ML-r2SCAN gives the (100) surface of Nd2Tb4O9 in C2/m (from the bulk band edges) (remark: 4f levels left out) an ionization potential of 4.67 eV.
ML-r2SCAN predicts that Mg7N13P3Ta2(010) surface in Pca2_1 (from the bulk band edges) has an ionization potential of 4.40 eV.
ML-r2SCAN predicts that the (0001) surface of CsY2AuO4 in P-3m1 (from the bulk band edges) has an ionization potential of 1.96 eV.
ML-HSE06 gives the (0001) surface of As2Te3 in R-3m (from the bulk band edges) an ionization potential of 4.85 eV.
ML-r2SCAN gives Cd2MgO3(01-12) surface in R-3m (from the bulk band edges) an ionization potential of 5.73 eV.
ML-HSE06 predicts that BaCo2Hf2O8(101) surface in I4_1/acd (from the bulk band edges) has an ionization potential of 6.20 eV.
ML-r²SCAN+U gives the (0001) surface of Ba2NiTeO6 in R-3m (from the bulk band edges) an ionization potential of 4.75 eV.
ML-r²SCAN+rVV10 predicts that the (10-14) surface of In4SnSe8 in R3m (from the bulk band edges) has an ionization potential of 5.99 eV.
ML-HSE06 gives AlBiO3(001) surface in Pcca (from the bulk band edges) an ionization potential of 7.12 eV.
ML-r²SCAN+rVV10 gives the (100) surface of BiGaS3 in P21/m (from the bulk band edges) an ionization potential of 6.08 eV.
ML-r2SCAN predicts that the (112) surface of FeVO4 in I41/a (from the bulk band edges) has an ionization potential of 7.86 eV.
ML-r²SCAN+rVV10 predicts that Ba3ClInS4(110) surface in I4/mcm (from the bulk band edges) has an ionization potential of 5.54 eV.
ML-HSE06 predicts that RbS2Sm(10-11) surface in R-3m (from the bulk band edges) (remark: 4f levels left out) has an ionization potential of 4.92 eV.
ML-HSE06 predicts that AsRuV(111) surface in F-43m (from the bulk band edges) has an ionization potential of 4.87 eV.
ML-HSE06 gives the (10-1) surface of TlInAgTeF9 in P21/c (from the bulk band edges) an ionization potential of 7.43 eV.
ML-r2SCAN predicts that the (001) surface of RbTiVS4 in Cm (from the bulk band edges) has an ionization potential of 2.15 eV.
ML-HSE06 gives AgCuFe2O16Rh8(111) surface in F-43m (from the bulk band edges) an ionization potential of 5.28 eV.
ML-HSE06 gives CuSc5Se8(311) surface in F-43m (from the bulk band edges) an ionization potential of 5.99 eV.
ML-HSE06 gives NiO2Sr(001) surface in P2_12_12_1 (from the bulk band edges) an ionization potential of 4.47 eV.
ML-r2SCAN gives Ca5ClCs2F11(100) surface in Cmmm (from the bulk band edges) an ionization potential of 6.74 eV.
ML-HSE06 predicts that AlCaGeN3(100) surface in P2_1 (from the bulk band edges) has an ionization potential of 4.68 eV.
ML-r²SCAN+rVV10 gives ordered Al0.875Ga0.125P(100) surface in F-43m (from the bulk band edges) an ionization potential of 5.65 eV.
ML-HSE06 predicts that the (10-1) surface of Tl3YSe3 in P21/m (from the bulk band edges) has an ionization potential of 4.43 eV.
ML-r²SCAN+rVV10 predicts that the (110) surface of Tl2SnSe4 in C2/m (from the bulk band edges) has an ionization potential of 4.90 eV.
ML-HSE06 gives AgCuF6Zn(110) surface in C2/c (from the bulk band edges) an ionization potential of 8.59 eV.
ML-r2SCAN gives BiCo2Se5Y(11-1) surface in C2 (from the bulk band edges) an ionization potential of 5.44 eV.
ML-r2SCAN predicts that KO3RbSi(100) surface in C2/m (from the bulk band edges) has an ionization potential of 3.97 eV.
ML-r2SCAN predicts that the (221) surface of Li3AuO2 in P42/mnm (from the bulk band edges) has an ionization potential of 4.40 eV.
ML-r2SCAN predicts that ordered Ba0.4Sr0.6O(010) surface in Immm (from the bulk band edges) has an ionization potential of 3.41 eV.
ML-HSE06 gives CGaNSi(11-20) surface in P3m1 (from the bulk band edges) an ionization potential of 6.21 eV.
ML-r²SCAN+rVV10 gives BeGeLi2S4(102) surface in I-4 (from the bulk band edges) an ionization potential of 6.67 eV.
ML-HSE06 predicts that MoO6Y2(010) surface in Ccce (from the bulk band edges) has an ionization potential of 7.96 eV.